Surrogate-model predictions

| compound | functional | remark | result |
|---|---|---|---|
| Pm-3n Nb3Au(111) on P4/mmm NbIr(101) | ML-estimated r2SCAN+rVV10 | - | ideal work of separation (W_sep) 4.26 J/m2 |
| hexagonal Pd2Ge(10-10) on β′-TaRu(101) | ML-estimated r2SCAN+rVV10 | - | ideal work of separation (W_sep) 3.86 J/m2 |
| monoclinic TaTe2(20-1) on tetragonal TiAl3(001) | ML-estimated r2SCAN+rVV10 | - | ideal work of separation (W_sep) 1.28 J/m2 |
| Fddd TiSi2(001) on P-3m1 MgO2H2(0001) | ML-estimated r2SCAN+rVV10 | this method failed a lab check: work of separation | ideal work of separation (W_sep) 0.44 J/m2 |
| rock-salt GdSb(100) on zinc-blende ZnTe(100) | ML-estimated r2SCAN+rVV10 | this method failed a lab check: work of separation | ideal work of separation (W_sep) 0.99 J/m2 |
| rhombohedral Ni3C(01-12) on tetragonal CuGaSe2(101) | ML-estimated r2SCAN+rVV10 | this method failed a lab check: work of separation | ideal work of separation (W_sep) 2.1 J/m2 |
| orthorhombic CoGe2(110) on orthorhombic PtGe2(010) | ML-estimated r2SCAN+rVV10 | - | ideal work of separation (W_sep) 2.38 J/m2 |
| MgWO4(010) (wolframite type)–Ga(010) interface | ML-estimated r2SCAN+rVV10 | this method failed a lab check: a work of adhesion's change between two substrates | separation work 0.3 J/m2 |